| crystal | method | remark | low-frequency dielectric constant |
|---|---|---|---|
| 66.7SiO₂-27.5SrO-5.8B₂O₃ glass (mol%) | ML-r2SCAN | a learned potential made the glass | 6.5 |